Estimates for ideal, clean interfaces

Calculations on Bi$_{2}$MgO$_{6}$(110)/InS(100) with estimated r²SCAN+rVV10 yield a work of separation of 1 J/m². With estimated r²SCAN+rVV10, we obtain for TaB$_{2}$(10-11)/MgPd(100) a work of separation of 3 J/m². With estimated r²SCAN+rVV10, we obtain for VIr$_{3}$(110)/HfIr$_{3}$(111) a work of separation of 4.9 J/m². With estimated r²SCAN+rVV10, we obtain for Co$_{2}$FeAl(111)/In(110) a work of separation of 2.6 J/m².